entry: CuSbTe2 | ML-estimated thermal conductivity | 2.02 W/(m K)

entry: chromium diarsenide (CrAs2) | ML-estimated thermal conductivity | 7.1 W/(m K)

entry: Ta2BaSe6 | ML-estimated thermal conductivity | 2.11 W/(m K)

entry: VSbNi | ML-estimated thermal conductivity | 12.6 W/(m K)

entry: SInSb | ML-estimated thermal conductivity | 0.395 W/(m K)